Estimates, from a fitted model

For each compound: ML-estimated band gap E_g [eV]; ML-estimated elastic modulus [GPa]; ML-estimated characteristic Debye temperature [K]; ML-estimated average atomic volume [Å³]; ML-estimated formation enthalpy per atom [eV per atom]
Zn$_{3}$MoO$_{6}$ (Pnma) | 3.16 100 375 12.49 -1.9
Si$_{0.05}$Ge$_{0.95}$ | 0.77 120 370 22.5 -0.03
CsRb(AsSe$_{4}$)$_{2}$ | 1.89 20 145 31.4 -0.50
CsInSn$_{2}$O$_{6}$ | 3.26 150 388 14.84 -2.0
Cs2SnI5.95Br0.05 | 1.32 13 98.7 44.2 -1.1
ScTaO4 | 5.13 230 510 11.54 -3.5
Ba$_{2}$Bi$_{2}$Se$_{3}$O$_{1.9}$S$_{0.1}$ (P2$_{1}$/c) | 1.34 55 187 26.7 -1.6
In$_{0.7}$Ga$_{0.3}$As$_{0.6}$P$_{0.4}$ | 1.08 90 286 25.2 -0.36
GaCu0.7Tl0.3S2 | 2.16 76 287 20.3 -0.73
Tl$_{2}$Ge(AsS$_{3}$)$_{2}$ | 1.98 30 180 25.3 -0.32
SiAg$_{8}$Se$_{6}$ | 1.09 34 151 21.9 -0.23
Fe$_{0.1}$Ba$_{0.9}$S (Fm-3m) | 2.37 60 231 30.8 -2.2
Ge(SO$_{3}$)$_{2}$ | 5.79 45 318 14.21 -1.4
BaNd$_{2}$HgS$_{5}$ | 2.24 73 235 25.0 -1.9
Cu$_{1.92}$O$_{0.78}$N$_{0.063}$B$_{0.237}$ | 1.85 72 266 12.12 -0.55
YbP$_{0.1}$As$_{0.9}$O$_{4}$ | 4.15 160 425 12.54 -2.7